According to ML-r2SCAN+rVV10, amorphous Ge31Sb17Se28In24 (remark: a learned potential made the glass) has an E-modulus of 41.2 GPa. According to ML-r2SCAN+rVV10, amorphous Sb44Se38Te18 (remark: a learned potential made the glass) has an E-modulus of 20.3 GPa. At the ML-DFT (r2SCAN) level, amorphous Fe66Ir18B9Ta7 (remark: a learned potential made the glass; the modulus is about 15% above a fully relaxed glass's) shows an E-modulus of 152 GPa. According to ML-r2SCAN+rVV10, amorphous 53.6SnO2–34.6SiO2–11.7La2O3 (mol%) (remark: a learned potential made the glass) has an E-modulus of 91 GPa.